These calculated values have been blurred a little, so none is exact

ferroelectric orthorhombic HfO₂, nitrogen-carbon pair (N_O–C_O)
functional: approximate HSE06
(−/3−) charge transition level above the VBM: 3.84 eV

Hf1 O4 Zr1 [Pc], silicon-lanthanum pair (Si_Hf–La_Zr), alloy in an ordered configuration
functional: approximate HSE06
(0/−) charge transition level above the VBM: 1.12 eV

m-ZrO₂, gallium-aluminum pair (Ga_Zr–Al_Zr)
functional: approximate HSE06
remark: the host may rearrange around Al_Zr–Ga_Zr(+1)
(+/0) charge transition level above the VBM: 0.77 eV

wurtzite GaN [P63mc], C on Ga's site next to Sc on Ga's site
functional: approximate HSE06
(2+/+) charge transition level above the VBM: 0.03 eV